Estimates, from a fitted model

The ML-estimated direct gap associated with CeW16O44 is 3.02 electronvolts.
The ML-estimated direct gap associated with HgTeCl is 2.67 electronvolts.